At the ML-r2SCAN level, RbAg3Mn(CN)6 (space group P312) shows a mean sound speed of 1.79 km/s.

At the ML-r2SCAN+U level, trigonal WMn2O6 (space group P321) shows a mean sound speed of 3.52 km/s.

At the ML-r2SCAN level, orthorhombic LaYO3 (space group Pnma) shows a mean sound speed of 3.75 km/s.

At the ML-r2SCAN level, tetragonal CuRu5Si4 (space group P4/mmm) shows a mean sound speed of 3.76 km/s.

According to ML-r2SCAN, tetragonal CrZnSbSe4 (space group P-4) has a mean sound speed of 2.25 km/s.

At the ML-r2SCAN+rVV10 level, hexagonal Pb9Sr3Ba4S16 (space group P63/mmc) shows a mean sound speed of 2.37 km/s.

According to ML-r2SCAN, monoclinic MoTbO4I (space group C2/m) has a mean sound speed of 2.17 km/s.

At the ML-r2SCAN level, tetragonal Nb4GaRhY (space group P4/mmm) shows a mean sound speed of 2.82 km/s.

According to ML-r2SCAN, Y5Au4Ga (space group P4/mmm) has a mean sound speed of 2.15 km/s.

According to ML-r2SCAN+U, triclinic Sb12O13 (space group P1) has a mean sound speed of 1.79 km/s.

According to ML-r2SCAN, hexagonal Al3InSc3Si2 (space group P-62m) has a mean sound speed of 3.96 km/s.

At the ML-r2SCAN+U level, orthorhombic TiTlYO5 (space group Cmmm) shows a mean sound speed of 3.09 km/s.

According to ML-r2SCAN, trigonal Au2Mn2Ti7Se20 (space group P-31m) has a mean sound speed of 1.97 km/s.

At the ML-r2SCAN level, orthorhombic PtPd2Ag6 (space group Pmm2) shows a mean sound speed of 2.04 km/s.

According to ML-r2SCAN, monoclinic AuSrGe2O6 (space group C2/c) has a mean sound speed of 2.29 km/s.

According to ML-r2SCAN+rVV10, monoclinic Ce2CaRb2S6 (space group C2/m) has a mean sound speed of 2.57 km/s.

At the ML-r2SCAN+rVV10 level, tetragonal Bi3Sr5Cl (space group I4/mcm) shows a mean sound speed of 2.13 km/s.

At the ML-r2SCAN+U level, TiTa3(PO4)6 (space group R3) shows a mean sound speed of 3.59 km/s.

According to ML-r2SCAN+rVV10, orthorhombic Au6HgCuBa16 (space group Pmmm) has a mean sound speed of 1.28 km/s.

According to ML-r2SCAN, tetragonal CuCoGa4In2U2 (space group P-4m2) has a mean sound speed of 2.50 km/s.

According to ML-r2SCAN, orthorhombic Ta3Mn (space group Pmmn) has a mean sound speed of 2.56 km/s.

At the ML-r2SCAN level, tetragonal Ga4PdCa5 (space group P4/mmm) shows a mean sound speed of 2.75 km/s.

At the ML-r2SCAN level, tetragonal Y3ScGa2Sb4 (space group P-4m2) shows a mean sound speed of 2.57 km/s.

At the ML-r2SCAN level, YTlV2O8 (space group I-4m2) shows a mean sound speed of 3.19 km/s.